In0.5Al0.0625Ga0.4375As/In0.1875Al0.8125As0.875Sb0.125 heterojunction, coherently strained to (001)-oriented In0.875Ga0.125As / ML-HSE06 + SOC (remark: this method failed a lab check) / hole barrier from the first layer into the second: 0.2 eV